Estimates, from a fitted model

Columns: ML-estimated average atomic volume [Å³]; ML-estimated T_m [K]; ML-estimated total thermal conductivity [W/m·K]
K2Ga2Bi2Cl8O27 15.40 600 1.15
Bi2CaSr2 37.6 1400 1.22
Ca3K6O11Ta2 15.56 1800 2.06
Sr2VNbO6 12.39 2400 3.40
Au15K2Pd 19.18 1200 62
AsBr3F6 20.2 300 1.12
AgF6KRb2 18.16 880 1.25
Ba3ClCu2F12Ga 15.36 1200 1.24
C4CdF10Se2 [C2/c] 15.04 400 1.16
Y2O5 12.46 1800 3.63
TaAs1.5P0.5 [C2/m] 17.18 1900 9.7
Cl2CH4O6 12.22 260 1.28
InMo2O10 17.52 760 2.20
Ga10NiY2 17.94 1000 26.8
Br6ErNa3 30.3 870 0.75
Li2GeMoO6 10.78 1100 3.16
F12P2S3Se3 18.25 320 1.06
DyF4K 15.37 1300 3.24
FK3O4PRb 17.30 1200 0.79
Ge2Nb2O2Sr 16.29 1800 9.2
Ca3Fe2Lu2O14Zn5 11.89 1700 2.80
GeCdNi2 13.50 1200 34.3
BF15O3Se3 14.53 290 1.14
Bi2BrLaO4 18.18 1400 1.47